{"formula": "ScAsSe2S2", "sg": "P21/c", "xc": "ML-GW (G0W0 from r²SCAN)", "predicted energy band gap [eV]": 2.26}
{"formula": "Cu3Au(111) on W2C(111) (ζ-Fe2N structure)", "xc": "ML-r²SCAN+rVV10", "remark": "this method failed a lab check", "work of separation [J/m²]": 3.04}